ML-DD-r2SCANH with spin-orbit coupling gives NiIrSiP<sub>7</sub> (Cm, #8) a predicted band gap of 0.5 eV.

ML-r2SCAN+rVV10 with HSE06 band edges predicts that 1L phosphorene on a Re (0001) electrode (remark: this method failed a lab check) has an electron barrier of 0.5 eV.

ML-r2SCAN with HSE06 band edges predicts that a substitutional N impurity at the S site in La<sub>10</sub>S<sub>19</sub> (lanthanum sulfide) (P4<sub>2</sub>/n, #86) (remark: further charges may be stable) has a transition level above valence band (+1/0) of 0.3 eV.

ML-r2SCAN gives Sr<sub>3</sub>Sc<sub>2</sub>Si<sub>4</sub>Ag<sub>12</sub>SeO<sub>19</sub> (P-1, #2) an electronic permittivity of 5.0.

an ML model of a learned potential gives amorphous Ge<sub>0.48</sub>Se<sub>0.1</sub>S<sub>0.42</sub> a density of 3.7 g/cm³.

ML-r2SCAN+rVV10 predicts that Tl<sub>4</sub>YNp<sub>3</sub>S<sub>8</sub> (thallium yttrium neptunium sulfide) (R-3m, #166) has an electron effective mass of 0.9 electron masses.

ML-r2SCAN predicts that amorphous Si<sub>0.46</sub>La<sub>0.45</sub>Ti<sub>0.09</sub>O<sub>1.775</sub> (remark: a learned potential made the glass) has a formation energy of -3.4 eV/atom.

ML-r2SCAN+rVV10 predicts that RbTlGeSe<sub>2</sub>S (C2/m, #12) has a hole mass of 1.1 m_e.

ML-r2SCAN predicts that a Ni<sub>3</sub>Sb/CdZnTe<sub>2</sub> (001) Schottky junction has an interface energy of 0.7 J/m².

ML-r2SCAN with HSE06 band edges gives a PdSn<sub>3</sub>/3C-SiC (100) Schottky junction (remark: this method failed a lab check) an electron barrier of 0.5 eV.

ML-r2SCAN gives the intermetallic CaAuIn<sub>4</sub> (100) surface (Cmcm, #63) a work function of 4.0 eV.

ML-r2SCAN with HSE06 band edges gives a substitutional Si impurity at the Ga site in CdGaON (Pca2<sub>1</sub>, #29) (remark: further charges may be stable) a transition level above valence band (+1/0) of 1.6 eV.